As2Be2KLi in P-3m1, No. 164
functional: ML-r2SCAN
effective mass of holes: 0.5 mₑ

V4BiWO10 in P4/nbm
functional: ML-r2SCAN+U
effective mass of holes: 4 mₑ

rubidium tetratitanate in P63/m, No. 176
functional: ML-r2SCAN+rVV10, averaged at 300 K
average effective mass of holes: 5 mₑ

Cs2F4I2Sn in I4/mmm, No. 139
functional: ML-r2SCAN+rVV10
effective mass of holes: 1.9 mₑ

AgBa2O6Sb in I4/m, No. 87
functional: ML-r2SCAN
effective mass of holes: 2.7 mₑ

Ir3O12Rh5 in R3, No. 146
functional: ML-r2SCAN
effective mass of holes: 3 mₑ

Bi24HfLa6O47 in Cc, No. 9
functional: ML-r2SCAN
effective mass of holes: 5 mₑ

K2P2Pt in Cmcm, No. 63
functional: ML-r2SCAN+rVV10
effective mass of holes: 0.5 mₑ

lithium gadolinium orthoborate in P21/c, No. 14
functional: ML-r2SCAN
effective mass of holes: 6 mₑ

Al3Zn2BF16 in Cmmm
functional: ML-r2SCAN+rVV10
effective mass of holes: 5 mₑ

C6H15FN2O4 in P21, No. 4
functional: ML-r2SCAN+rVV10
effective mass of holes: 14 mₑ

Gd2Ni2O5 in Pbam, No. 55
functional: ML-r2SCAN
effective mass of holes: 2.5 mₑ